Output of a DFT surrogate (not first-principles results).

TiPN3 in No. 15, Ti/P site exchange, charge: 0 by ML-r2SCAN => ΔE for site exchange of a nearby atom pair 1.9 eV